Neural-network predictions for real and hypothetical materials (not first-principles results).

ML-r2SCAN meta-GGA gives BaDy₂Ti₄Se₂O₁₀ (No. 2) an effective mass of a hole (m*_h) of 1.01 m_0.
ML-r2SCAN meta-GGA gives a-Co₄₈Fe₃₉Y₁₃ (at.%) (remark: a learned potential made the glass; the modulus is about 15% above a fully relaxed glass's) a tensile modulus of 114 GPa.
ML-r2SCAN+rVV10 gives Sr₅SnS₆ (No. 12) an effective mass of a hole (m*_h) of 3.20 m_0.
ML-r2SCAN meta-GGA gives a stack with a mixed oxide of cesium (50%) and niobium (50%) between amorphous SiO₂ and amorphous HfO₂ (remark: a learned potential made the glass; this method failed a lab check; the HfO2 is largely crystalline) a threshold-voltage change (ΔV_TH) of -1.214 V.
ML-r2SCAN+rVV10 gives Zn(0001) on NiGe(011) (MnP structure) (remark: this method failed a lab check) a W_sep of 1.55 J/m².
ML-HSE06 hybrid DFT predicts that Fe incorporated on the Cu sublattice in CuAl₃P₂Te₂ (No. 76) (remark: further charges may be stable) has a (+1/0) charge transition level above the VBM of 0.76 eV.
ML-r2SCAN+rVV10 gives FrHO (No. 87) an estimated band gap of 3.78 eV.
ML-r2SCAN meta-GGA gives LaVIn₃ (303̄1) (No. 194) a surface energy γ of 1.02 J/m².
ML-r2SCAN meta-GGA gives C₁₆H₁₆O₅S (No. 2) a clamped-ion permittivity ε_∞ computed with the r2SCAN functional of 2.86.
ML-r2SCAN meta-GGA gives VIr₂Au₂ (No. 139) an estimated band gap of 0.00 eV.
ML-r2SCAN+rVV10 gives Y6PdBi2 (P-62m) a plasma frequency ω_p of 2.11 eV.
an ML model of a dielectric-dependent hybrid with spin–orbit coupling predicts that the interface of β-(Al₀.₂₅Ga₀.₇₅)₂O₃ with β-(Al₀.₆₂₅Ga₀.₃₇₅)₂O₃, strained to β-Al₀.₅In₀.₅GaO₃ (2̄01) (remark: this method failed a lab check) has a valence band step from β-Al₁.₂₅Ga₀.₇₅O₃ to β-Al₀.₅Ga₁.₅O₃ of 0.25 eV.
ML-r2SCAN+rVV10 with HSE06 band edges predicts that Fe incorporated on the Mg sublattice in Mg₂HgZnS₄ (No. 121) (in the growth that favours it most) (remark: further charges may be stable) has a defect formation enthalpy with the Fermi energy at midgap of 0.16 eV.
ML-r2SCAN+rVV10 predicts that non-crystalline Sb₁₉Te₃₉S₄₂ (at.%) (remark: a learned potential made the glass) has a mass per unit volume of 4.67 g/cm3.
ML-r2SCAN meta-GGA predicts that Hf₅Ta (No. 59) has a plasma frequency ω_p of 3.83 eV.
ML-r2SCAN with HSE06 band edges gives a HfPt₃/Ga₂AsP(001) Schottky junction (remark: this method failed a lab check) a Schottky barrier Φ_n of 1.05 eV.
ML-r2SCAN with hybrid band edges predicts that a film of a-Tm₂O₃ on Ge (remark: a learned potential made the glass; this method failed a lab check; 4f levels left out) has a conduction band offset (barrier for electrons) of 2.61 eV.
ML-r2SCAN with HSE06's shift predicts that amorphous W58P42 oxide (remark: a learned potential made the glass; this method failed a lab check) has an estimated Tauc gap of 4.00 eV.
ML-r2SCAN+rVV10 predicts that BaAl2Te4 (Cccm) (remark: without LO-TO splitting) has a highest optical phonon frequency at Γ of 367 1/cm.
ML-HSE06 with spin–orbit coupling gives In0.75Ga0.25As/GaAs0.0625Sb0.9375 on InAs0.375P0.625(001) (remark: this method failed a lab check) a conduction band step from In₀.₇₅Ga₀.₂₅As to GaAs₀.₀₆₂₅Sb₀.₉₃₇₅ of 0.90 eV.
ML-r2SCAN+rVV10 gives Ta₁₀H₂₀MgO₁₂ (No. 2) an effective mass of a hole (m*_h) of 4.2 m_0.
ML-HSE06 hybrid DFT predicts that Mg₂Be₂Ge₄AsN₇ (No. 31) has a formation enthalpy of -0.52 eV atom⁻¹.
ML-r2SCAN+rVV10 with HSE06 band edges gives F-43m AlSb(110) on Cmcm InPO4(011) a valence band step from InPO₄ to AlSb of 3.13 eV.
ML-HSE06 hybrid DFT predicts that C₁₃H₁₄N₂O₂ (No. 2) has an estimated band gap of 3.55 eV.
ML-G0W0 with spin-orbit coupling predicts that disodium dichromate (No. 2) has an estimated band gap of 5.09 eV.
ML-r2SCAN meta-GGA gives Cu at infinite dilution in aluminum a solution energy referenced to the solute's elemental chemical potential of -0.09 eV.
ML-r2SCAN meta-GGA gives KBa₃Ce₃PaAs₈ (No. 166) a clamped-ion permittivity ε_∞ computed with the r2SCAN functional of 12.7.
ML-r2SCAN with hybrid band edges gives a film of a-Ge₀.₅Mg₀.₅O₁.₀₉N₀.₂₇ on 4H-SiC (remark: a learned potential made the glass; this method failed a lab check) a conduction band offset (barrier for electrons) of -0.23 eV.
ML-HSE06 with spin–orbit coupling gives AlAs0.25P0.4375Sb0.3125/GaAs0.3125P0.6875 on GaAs0.5P0.5(001) (remark: this method failed a lab check) a conduction band step from AlAs₀.₂₅P₀.₄₃₇₅Sb₀.₃₁₂₅ to GaAs₀.₃₁₂₅P₀.₆₈₇₅ of 0.52 eV.
ML-r2SCAN meta-GGA predicts that Ba₂Au₃Sb₄Sn (No. 115) has a shear modulus of elasticity of 17.7 GPa.
ML-r2SCAN meta-GGA gives Zr₂Ti₃SiN₈ (No. 5) a clamped-ion dielectric permittivity ε(∞) of 10.9.
ML-r2SCAN meta-GGA predicts that a dilute Ni solute in W (Im-3m) has a solution energy referenced to the solute's elemental chemical potential of 1.28 eV.